ML estimates for known or invented materials (not simulated directly)

Crystal  Space group  System  Method  Remark  Result
tetragonal Cd2AgAu4  P4/mmm  -  ML-r²SCAN  -  plasma energy 7.92 eV
orthorhombic CsTbSiS4  P212121  -  ML-r²SCAN+rVV10  -  electron band mass 1.57 m_e
CdBaTe2  I-42d  Ba vacancy  ML-r²SCAN+rVV10 with HSE06 band edges  further charges may be stable  (0/-1) charge transition level above the VBM 0.37 eV
KBr (100)/cubic GeTe (111)  -  -  ML-r²SCAN+rVV10 with HSE06 band edges  -  Ev(KBr) - Ev(GeTe) -2.77 eV
monoclinic LiY4Ni2SnO16  C2/m  -  ML-HSE06  -  high-frequency dielectric constant ε∞ 5.05
cubic Ti2AlGeTeO7  F-43m  -  ML-HSE06  -  predicted band-gap energy 0.22 eV
orthorhombic SrSc3O  Cmcm  -  ML-r²SCAN  -  rigidity modulus 29.4 GPa
Bi2Se3  Pnma  Ca on Bi's site, in the growth that favours it most  ML-r²SCAN+rVV10 with HSE06 band edges  further charges may be stable  E_form (EF at midgap) 0.46 eV
monoclinic BiH28C24  C2  -  ML-r²SCAN  -  hole effective mass mh* 5.6 m_e
Ce(111) on SrF2(111) (fluorite structure)  -  -  ML-r²SCAN+rVV10 with HSE06 band edges  -  barrier height ΦBn 1.88 eV
Mg (0001) on a Sr-terminated cubic perovskite-type SrMoO3 (001) substrate  -  -  ML-r²SCAN+rVV10  this method failed a lab check  interfacial work of separation 0.86 J m-2
rhombohedral yttrium monoaluminate (YAlO3)  R-3c  O vacancy hopping, ion charge: -2, path: the easiest  ML-r²SCAN on a learned potential's paths  -  barrier height for migration 0.40 eV
C6H8N2  P21/c  -  ML-r²SCAN  -  high-frequency dielectric constant ε∞ 2.84
rhombohedral CuSO3  R3c  vacant S site (Va_S), in the growth that favours it most  ML-r²SCAN with HSE06 band edges  further charges may be stable  E_form (EF at midgap) 2.46 eV
CdP2 (110)/AgGaTe2 (101)  -  -  ML-r²SCAN+rVV10 with HSE06 band edges  -  Ev(CdP2) - Ev(AgGaTe2) -0.18 eV
tetragonal SrTiNiP2  I-4m2  -  ML-vdW-DF-cx  -  predicted band-gap energy 0.00 eV